Surrogate-model predictions

At the ML-HSE06 level, a complex of substitutional B on the Hf sublattice and Ta substituting for Hf in polar orthorhombic HfO2 (remark: shallow levels aren't counted) shows a thermodynamic +3/+2 level above the valence band of 0.37 eV.
At the ML-predicted HSE06 level, Ga on Ti's site next to N on O's site in anatase TiO2 [I41/amd] (remark: shallow levels aren't counted) shows an energy of the +4/-2 transition above the valence band top of 2.32 eV.
According to estimated HSE06, Ga substituting Zr and migrating via a Zr vacancy in the -5 charge state in ZrO2 (tetragonal) has a migration barrier of 2.63 eV.
According to ML-predicted HSE06, the nearest-neighbour pair of Ga substituting for N and Li at an interstitial site in β-Si3N4 has a fixed-charge binding energy for Ga_N(+2) + Li_i(+1) → Ga_N–Li_i(+3) of -0.64 eV.
At the estimated HSE06 level, Nb on Mo's site next to interstitial F in 2H-MoS2 shows an energy gain upon Nb_Mo(-1) + F_i(-1) → Nb_Mo–F_i(-2) of -0.34 eV.
At the ML-HSE06 level, a C_P substitution paired with a Li atom at an interstitial site in zinc-blende InP shows a stabilization energy of the pair in C_P(-1) + Li_i(+1) → C_P–Li_i(0) of 0.41 eV.
At the ML-predicted HSE06 level, Cd occupying one Sn site in the first coordination shell of substitutional Ca on the Sn site in tetragonal rutile SnO2 shows a binding energy (positive if they attract) (Ca_Sn(-1) + Cd_Sn(-1) → Ca_Sn–Cd_Sn(-2)) of 0.61 eV.
According to ML-predicted HSE06, interstitial Se [+2] in Y3Al5O12 [Ia-3d] (garnet) has a long-range migration barrier of 1.16 eV.
According to estimated HSE06, the V_N-Cu_i pair in bulk hexagonal BN has an energy lowering upon pairing, v_N(-1) + Cu_i(0) → v_N–Cu_i(-1) of 3.36 eV.
According to ML-HSE06, the Li_Si substitutional defect in the first coordination shell of one Na atom in an interstitial position in alpha-quartz SiO2 has a binding energy (positive if they attract) (Li_Si(+1) + Na_i(+1) → Li_Si–Na_i(+2)) of -0.13 eV.
At the estimated HSE06 level, a K atom occupying a Ga site paired with an extra, interstitial Ni atom in β-Ga2O3 [C2/m] (remark: shallow levels aren't counted) shows a depth of the +1/0 level below the CBM of 3.32 eV.
According to ML-estimated r2SCAN, diffusing Si interstitials [+2] in zinc-blende GaP has a kinetic barrier to long-range diffusion of 1.05 eV.
At the ML-HSE06 level, Mg substituting for Si paired with substitutional N on the Si sublattice in silicon shows a E_B (neutral) of 2.41 eV.
According to ML-estimated HSE06, interstitial Cr immediately neighbouring Na substituting for In in bixbyite In2O3 (remark: shallow levels aren't counted) has a +1/0 ionization level above the VBM of 2.2 eV.
According to ML-predicted HSE06, C at an interstitial site with a vacant Si site as its nearest neighbour in SiGe, ordered as zinc blende (the real alloy is random) (remark: shallow levels aren't counted) has a ε(-1/-2) referenced to the valence band edge of 0.83 eV.
According to ML-HSE06, a complex of a Mg atom occupying an Al site and Zn replacing an Al atom in rhombohedral LaAlO3 (remark: shallow levels aren't counted) has a transition level above valence band (0/-1) of 0.69 eV.
At the ML-r2SCAN level, Pt migration by the interstitial mechanism in BeO [P63mc] (wurtzite, charge 0) shows a long-range migration barrier of 0.85 eV.
At the estimated HSE06 level, the Mg_Zr-Re_Hf complex in Hf0.5Zr0.5O2 in hafnia's polar orthorhombic form, with Hf and Zr in alternate (001) planes shows a neutral complex dissociation energy of 5.07 eV.
At the ML-r2SCAN level, Pd atom at an interstitial site [+4] in GeO2 (rutile) shows a rate-limiting migration barrier of 1.97 eV.
At the ML-predicted HSE06 level, a vacant Al site immediately neighbouring an extra Cr atom between lattice sites in θ-Al2O3 (remark: shallow levels aren't counted) shows a transition level above valence band (+3/+2) of 0.52 eV.
According to estimated HSE06, an extra, interstitial lithium atom beside a phosphorus atom occupying a germanium site in α-Ge (remark: shallow levels aren't counted) has a transition level above valence band (+2/0) of 0.55 eV.
At the ML-predicted r2SCAN level, diffusing Cd interstitials in the +2 charge state in wurtzite AlN shows a long-range migration barrier of 1.02 eV.
According to ML-r2SCAN, the -2 state of vacancy-assisted C on O sites (with V_O) in SnO [P4/nmm] (tetragonal) has a hopping barrier for long-range diffusion of 2.05 eV.
According to estimated r2SCAN, the Mg_Zn-V_Zn pair [-2] in ZnTe [F-43m] (zinc-blende) has a migration barrier of 1.31 eV.